Machine-learning estimates, not calculations

Crystal, Functional, Ideal work of separation (W_sep) [J/m^2]
Pm-3m YbHg(111) on P63/mcm Ta5N6(0001), ML-estimated r2SCAN+rVV10, 2.8